Estimates from a network trained on simulations for known or invented materials.

Formula  Theory  Remark  Electron barrier [eV]
Sn(101)/monolayer GaS junction  ML-r2SCAN+rVV10 with HSE06 band edges  this method failed a lab check  0.6
Ru(0001)/monolayer MoS2 junction  ML-r2SCAN+rVV10 with HSE06 band edges  this method failed a lab check  0.7
TaSe2/monolayer ZrSe2 junction  ML-r2SCAN+rVV10 with HSE06 band edges  this method failed a lab check  0.6
monolayer TiS3 on Ti3C2Cl2  ML-r2SCAN+rVV10 with HSE06 band edges  this method failed a lab check  0.3